According to an ML model of the study of adsorption in HSE06 (starting from r²SCAN's structures), an AuFe2La2(010) slab [Cmmm] has a ΔE_H* (HSE06) of -0.7 eV.
At the ML-r²SCAN+rVV10 level, amorphous Ga86Zr14 oxide (remark: a learned potential made the glass) shows a dens. of 5.3 g cm⁻³.